Surrogate-model predictions for real and hypothetical materials

[ML-r2SCAN] Li₁₁SnP₅ (space group Cm): hole mass = 0.66 m_e